Estimated by a model fitted to DFT

According to ML-estimated HSE06, F on O's site next to interstitial Fe in anatase TiO2 in I41/amd has a binding energy for all-neutral constituents of -0.15 eV.
According to estimated HSE06, one F atom in an interstitial position adjacent to Zn at a site normally held by Si in 4H-SiC in P63mc has an energy released by the reaction Zn_Si(-2) + F_i(-1) → Zn_Si–F_i(-3) of -0.76 eV.
At the ML-estimated HSE06 level, a complex of phosphorus replacing a sulfur atom and strontium on the tungsten site in tungstenite (WS2) in P63/mmc shows an energy lowering upon pairing, P_S(-1) + Sr_W(0) → P_S–Sr_W(-1) of 0.58 eV.
At the ML-predicted HSE06 level, Be on Si's site next to Ga on Si's site in α-quartz SiO2 shows a binding energy of the pair in charge state -3 of -2.01 eV.
According to ML-HSE06, a Cu atom at an interstitial site beside substitutional Te on the Se sublattice in zinc-blende ZnSe in F-43m has a neutral binding energy of 0.21 eV.
At the estimated HSE06 level, Mg on Mo's site next to Si on Mo's site in 2H-MoS2 shows a binding energy (positive if they attract) (Mg_Mo(-2) + Si_Mo(-1) → Mg_Mo–Si_Mo(-3)) of -0.06 eV.
According to surrogate HSE06, the Ti_Hf-W_Hf complex in HfZrO4 in Pc (an ordered alloy) has a binding energy for all-neutral constituents of 0.11 eV.
At the ML-predicted HSE06 level, a nearest-neighbor pair of a K interstitial and C substituting for N in hexagonal GaN shows a neutral binding energy of 3.08 eV.